# Predictions of a model fitted to DFT for real and hypothetical materials (not first-principles results)

When Ca2Pt2Zn (space group No. 15) is calculated with ML-r2SCAN meta-GGA, the K/μ is 2.4.
When TiTa3V2 (space group No. 65) is calculated with ML-r2SCAN meta-GGA, the K/μ is 2.9.
When NdNi2Si2 (space group No. 139) is calculated with ML-r2SCAN meta-GGA, the K/μ is 1.9.
When Sr2RhPt3Si4 (space group No. 115) is calculated with ML-r2SCAN meta-GGA, the K/μ is 2.4.
When Sr6ScSb4PtAu9 (space group No. 38) is calculated with ML-r2SCAN meta-GGA, the K/μ is 2.5.
When Ag6B6TeSe9S2 (space group No. 148) is calculated with ML-r2SCAN meta-GGA, the K/μ is 3.4.
When LiNiGe (space group P63/mmc) is calculated with ML-r2SCAN meta-GGA, the K/μ is 2.0.
We ran ML-r2SCAN meta-GGA on Zr3SiO (space group No. 63) and found that its K/μ is 1.8.
We ran ML-r2SCAN meta-GGA on Y6TeSe5 (space group C2/m) and found that its K/μ is 2.2.
When Ru3P (space group Pm-3n) is calculated with ML-r2SCAN meta-GGA, the K/μ is 3.0.
When La2CuSe4 (space group No. 11) is calculated with ML-r2SCAN meta-GGA, the K/μ is 1.9.
When Ir4Hf (space group No. 166) is calculated with ML-r2SCAN meta-GGA, the K/μ is 2.1.
When Y2Ca2O7 (space group P21) is calculated with ML-r2SCAN meta-GGA, the K/μ is 2.1.
When Ba5Tb8Mn4O21 (space group No. 87) is calculated with ML-r²SCAN+U, the K/μ is 2.1.
When BaNiInO4 (space group No. 59) is calculated with ML-r²SCAN+U, the K/μ is 2.3.
When Ti7Al8CuNi13Au7 (space group No. 216) is calculated with ML-r2SCAN meta-GGA, the K/μ is 2.9.
When Pd4Au5As (space group No. 123) is calculated with ML-r2SCAN meta-GGA, the K/μ is 5.8.
When Mg8Al2Au (space group No. 12) is calculated with ML-r2SCAN meta-GGA, the K/μ is 2.1.
We ran ML-r2SCAN meta-GGA on Ti2CuSnGeP7 (space group No. 8) and found that its K/μ is 1.6.
We ran ML-r2SCAN meta-GGA on La3Zn2BiO8 (space group No. 1) and found that its K/μ is 2.4.
When La4Mg3 (space group No. 148) is calculated with ML-r2SCAN meta-GGA, the K/μ is 1.9.
When arsenic trisulfide (space group No. 14) is calculated with ML-r²SCAN+rVV10, the K/μ is 1.5.
When BaMgZr2O6 (space group No. 63) is calculated with ML-r2SCAN meta-GGA, the K/μ is 2.0.
When ordered La3In0.5Al0.5 (space group No. 187) is calculated with ML-r2SCAN meta-GGA, the K/μ is 2.1.